Source of all values: a machine-learned model estimating the named method's output, not calculations or measurements. Some random noise has been added.

In ML-predicted HSE06, the binding energy of the added interstitial associated with the H interstitial held at the vacancy-dopant cluster In4V in Si (remark: all defects neutral) is about 1.3 eV.
For the CuZn(110)/TaSi2(11-21) (C40 structure) junction incorporating C at a coverage of 0.40 ML (remark: not checked against measurements), the work of separation (relaxed separated slabs minus the joined interface, per unit area, with the impurity on its preferred side) expected from ML-predicted r2SCAN is 1.8 J/m2.
What does ML-predicted r2SCAN+rVV10 give for the relaxed work of separation of the Cu3Au(111)/MgO(001) (rock salt structure) interface after the addition of B impurities at 1.1e15 cm⁻² (remark: this method failed a lab check: a work of adhesion's change between two substrates)? 0.8 J/m2.
Note on the O_As substitutional defect next to the Br-on-As substitution in zinc-blende AlAs: defect binding energy (pair and separate parts all uncharged, positive means bound) with ML-predicted HSE06 is 0.67 eV.
For reference, the ML-predicted r2SCAN+rVV10 relaxed film-substrate work of separation for the Re(0001)/TaN-ended TaN(11-21) (ε-TaN structure) interface after the addition of B at 10.5 atoms per nm² (remark: this method has passed no lab check, and failed one on pairs that react) is 4.1 J/m².
With ML-predicted HSE06, the pair binding energy for a pair of adjacent defects in SiGe, ordered as zinc blende (the real alloy is random) comprising a single C interstitial and a single Ru interstitial (remark: all defects neutral) is about 1.1 eV.
[ML-predicted r2SCAN] The interface segregation energy for amorphous B0.9Hf0.1O1.55 on Si(001) with C at an interstitial site at the interface (remark: an idealized interface; a learned potential made the glass) is -1.02 eV.
The ML-predicted r2SCAN functional places the best-site segregation energy (interface minus semiconductor interior) for a single Mo interstitial at the interface of Si(111) with an overlayer of TiGe2 (remark: an idealized interface) at -1.53 eV.
For one H atom in an interstitial position at the NiSi2/Si(110) interface (remark: an idealized interface), the energy of segregation (dopant at the optimal interface site minus dopant in the semiconductor) expected from ML-predicted r2SCAN is -0.72 eV.
If you need the bulk-to-interface transfer energy (dopant energy at the best interface site minus that in the semiconductor) for a substitutional Mg atom at the junction of Mo and Si(110) (remark: an idealized interface), ML-predicted r2SCAN gives about -2.8 eV.
The interfacial segregation energy obtained with ML-predicted r2SCAN for S at an interstitial site at the boundary between Si(001) and a film of PtGe2 (remark: an idealized interface) is -1.93 eV.
Entry for LaAlO3 (R-3c) with a single Ni atom replacing La sitting right next to the V_La defect: ML-predicted HSE06 pair dissociation energy (energy needed to split the neutral pair into isolated neutral defects) = -0.33 eV.
Based on ML-predicted r2SCAN, the interface segregation energy (referenced to the dopant inside the semiconductor, negative if the best interface site attracts it) for an interstitial Ru atom at the junction of Na and Si(001) (remark: an idealized interface) is estimated at about -1.0 eV.
With the ML-predicted r2SCAN+rVV10 functional, the impurity-modified work of separation for the Co(0001)/Al-ended V2AlC(0001) (211 MAX structure) stack with 1/4 ML of N between the layers (remark: this method has passed no lab check, and failed one on pairs that react) works out to 3.4 J/m2.
The ML-predicted HSE06 functional places the defect-pair binding energy (all species neutral, positive for attraction) for Cd at a site normally held by Ge and a single In atom replacing Si in adjacent positions in the SiGe (F-43m) lattice at 0.6 eV.
